Estimates for ideal, clean interfaces

formula & theory & interfacial work of separation [J m⁻²] \\
\hline
orthorhombic Ag$_3$Sn (001) covered by AuCu3-type TmIn$_3$ (100) & estimated r2SCAN+rVV10 & 1.72 \\